Surrogate-model predictions

Within ML-predicted HSE06, W occupying one Hf site adjacent to C at a site normally held by O in monoclinic HfO2 is found to have a binding energy of the complex formed via C_O(-2) + W_Hf(+1) → C_O–W_Hf(-1) of 2 eV.
Within ML-HSE06, the first-neighbour pair formed by Zr at a site normally held by Ga and Li at an interstitial site in wurtzite GaN [P63mc] is found to have a binding energy when E_F lies at mid-gap of -0.37 eV.
Cu at a site normally held by C paired with B on the C sublattice at nearest-neighbour distance in 4H-SiC [P63mc] was studied in ML-estimated HSE06, where its binding energy of the pair in charge state +1 equals 1.24 eV.
Within ML-HSE06, a complex of potassium in place of one silicon atom and substitutional phosphorus on the silicon sublattice in α-quartz SiO2 [P3221] is found to have a pair binding energy for a Fermi level at the conduction band's bottom of -0.3 eV.
The nearest-neighbour pair of Y substituting for Al and W on the Al sublattice in wurtzite AlN was studied in ML-estimated HSE06, where its equilibrium binding energy at mid-gap equals 0.19 eV.
A complex of a K_i interstitial and a Mn interstitial in rutile TiO2 was studied in ML-predicted HSE06, where its reaction energy gain for K_i(+1) + Mn_i(+4) → K_i–Mn_i(+5) equals -0.06 eV.
A complex of substitutional Al on the Zr site and the C-on-Zr substitution at nearest-neighbour separation in monoclinic ZrO2 was studied in surrogate HSE06, where its charge-conserving binding energy for Al_Zr(-1) + C_Zr(-2) → Al_Zr–C_Zr(-3) equals 0.27 eV.
An extra, interstitial Na atom beside a vacancy on the Al site in α-Al2O3 [R-3c] was studied in ML-predicted HSE06, where its stabilization energy of the pair in v_Al(0) + Na_i(+1) → v_Al–Na_i(+1) equals 1.68 eV.
The Ta_In-V_Zn complex in InGaZnO4 [P2/m] (an ordered alloy) was studied in ML-estimated HSE06, where its binding energy for all-neutral constituents equals 5.17 eV.
Within ML-HSE06, an extra, interstitial Co atom beside Na at a Ga site in β-Ga2O3 is found to have a pair binding energy at total charge -1 of 1.29 eV.